Estimates, from a fitted model

For each compound: ML-estimated melting point [kelvin]; ML-estimated enthalpy of formation [eV per atom]; ML-estimated volume per atom [Å³]; ML-estimated characteristic Debye temperature [K]
Rb<sub>11</sub>Nd<sub>3</sub>CoI<sub>22</sub> 807 -1.56 46.6 110
KNaMgTaCl<sub>9</sub> 674 -1.89 26.3 180
TiNi<sub>2</sub> 1535 -0.37 12.41 440
CsSCeAs 1525 -1.62 32.3 180
HoFeBi 1612 -0.51 22.7 210
Co<sub>4</sub>F<sub>9</sub> 1357 -2.34 11.68 430
V<sub>2</sub>Ga<sub>17</sub> 646 -0.13 17.24 260
AsB9C2H16 456 -0.16 9.67 320
PrNiP2 (Cmcm) 1702 -1.11 17.85 390
ZnAu2Cl8 412 -0.60 26.4 130
Sn<sub>2</sub>Ge (I4/mmm) 536 0.02 25.7 210
MgFe2 1360 0.02 14.15 410
CsZn5 730 -0.09 22.2 210
RbRh<sub>3</sub> 1296 0.19 20.0 220
Rb<sub>2</sub>Li<sub>6</sub>Mn<sub>3</sub>TeBr<sub>18</sub> 708 -1.42 28.7 160
MgAl<sub>2</sub>Te<sub>4</sub> 1248 -0.75 31.3 200
CsBaCl3 (Pnma) 1043 -2.70 35.7 170
CsV<sub>6</sub>HO<sub>16</sub> 970 -2.31 13.45 360
Ag2MgSnO4 1538 -1.55 13.40 330
Ge0.95Se0.97O0.03 830 -0.29 23.1 220
Cs<sub>9</sub>Ho<sub>2</sub>Al<sub>3</sub>I<sub>24</sub> 811 -1.50 45.9 100
H<sub>3</sub>KS<sub>2</sub> 402 -0.58 19.67 210
Ge<sub>0.9</sub>Ti<sub>0.1</sub>O<sub>2</sub> 1331 -2.04 11.85 520
Ag2MgSnS4 (I-42m) 1201 -0.65 23.5 230
Si<sub>2</sub>O<sub>5</sub> 1187 -2.80 14.26 560
LuAlC<sub>2</sub> 2196 -0.44 12.18 480
Li<sub>2</sub>In<sub>7</sub>AgTe<sub>12</sub> 947 -0.50 33.2 160
EuSn<sub>2</sub> (P6<sub>3</sub>/mmc) 1204 -0.66 28.5 190
Cs3LaSb3Cl21 612 -1.48 31.5 140
Na<sub>3</sub>BeAsSe<sub>3</sub>S 896 -0.92 23.3 220
Cs<sub>4</sub>ZnAs<sub>2</sub>S<sub>8</sub> 942 -0.96 31.5 160
CuHgSb 681 -0.01 20.9 180